Estimated by a model fitted to DFT

Task: estimate the surrogate HSE06 result for Nb atom at an interstitial site in the +2 charge state in ZrO2 (monoclinic).
Answer: kinetic barrier to long-range diffusion 2.59 eV

Task: estimate the surrogate r2SCAN result for Ni migration by the interstitial mechanism in SiGe (space group F-43m) (ordered zinc-blende, charge +1).
Answer: migration energy 0.27 eV

Task: estimate the ML-predicted r2SCAN result for the interstitial Ta atom in charge state +5 in MoS2 (space group P63/mmc) (bulk 2H).
Answer: energy barrier for diffusion (excluding formation) 1.55 eV

Q: What does ML-estimated r2SCAN give for diffusion of interstitial vanadium in zinc-blende gallium arsenide (space group F-43m) (q = +3)?
A: The migration barrier is 1.28 eV.

Q: What does ML-estimated r2SCAN give for In in interstitial configuration in the -1 charge state in SiC (4H)?
A: The long-range migration barrier is 1.84 eV.

Q: What does surrogate r2SCAN give for the interstitial Cu atom in the +2 charge state in silicon?
A: The migration barrier is 0.24 eV.

Task: estimate the ML-r2SCAN result for interstitial boron diffusion in LaAlO3 (space group R-3c) (rhombohedral, charge -1).
Answer: migration enthalpy 1.77 eV

Q: What does surrogate r2SCAN give for interstitial Hf atoms in the +1 charge state in Cu2O (space group Pn-3m) (cuprite)?
A: The migration energy is 0.81 eV.

Task: estimate the ML-predicted r2SCAN result for Hf migration by the vacancy mechanism in ZnSe (space group F-43m) (zinc-blende, on Zn's site, paired with a vacancy of Zn, charge -1).
Answer: long-range migration barrier 1.66 eV

Q: What does surrogate r2SCAN give for Ta interstitial in the +1 charge state in SnO (space group P4/nmm) (tetragonal)?
A: The rate-limiting migration barrier is 1.26 eV.

Task: estimate the ML-predicted HSE06 result for the Te_O–V_O complex in charge state -2 in HfSiO4 (zircon-type).
Answer: migration barrier 4.76 eV

Task: estimate the ML-estimated r2SCAN result for interstitial Se atoms carrying total charge 0 in wurtzite AlN.
Answer: rate-limiting migration barrier 1.23 eV

Q: What does ML-predicted r2SCAN give for interstitially diffusing Br, q = -1 in zinc-blende CdTe?
A: The energy barrier for diffusion (excluding formation) is 0.85 eV.

Task: estimate the ML-predicted HSE06 result for migration of interstitial Si in Al2O3 (space group R-3c) (corundum, charge +2).
Answer: migration barrier 2.51 eV

Task: estimate the estimated HSE06 result for the +2 state of diffusing Pd interstitials in BN (zinc-blende).
Answer: migration enthalpy 2.66 eV

Q: What does surrogate HSE06 give for Ba on the Ga site paired with a Ga vacancy with charge -4 in β-Ga2O3?
A: The migration energy is 2.43 eV.

Q: What does estimated r2SCAN give for the +1 state of the Mo_Ge-V_Ge pair in Ge (diamond-cubic)?
A: The migration barrier is 1.42 eV.

Q: What does ML-HSE06 give for migration of interstitial W in In2O3 (space group Ia-3) (bixbyite, charge +6)?
A: The migration barrier is 1.72 eV.

Q: What does estimated HSE06 give for C_P with a neighbouring V_P in charge state +2 in InP (zinc-blende)?
A: The migration enthalpy is 2.19 eV.

Task: estimate the estimated HSE06 result for the Pd interstitial with charge +1 in bulk 2H-WSe2.
Answer: migration enthalpy 0.59 eV

Q: What does estimated r2SCAN give for N_S bound to a nearest-neighbour S vacancy in charge state -1 in ZnS (space group F-43m) (zinc-blende)?
A: The migration enthalpy is 2.69 eV.

Task: estimate the surrogate r2SCAN result for the +4 state of Pd interstitial in bixbyite Y2O3.
Answer: migration barrier 1.8 eV

Q: What does ML-predicted r2SCAN give for He on interstitial sites in TiC (space group Fm-3m) (rock-salt)?
A: The kinetic barrier to long-range diffusion is 1.02 eV.

Q: What does estimated r2SCAN give for C-site In with an adjacent C vacancy in rock-salt TaC?
A: The rate-limiting migration barrier is 6.46 eV.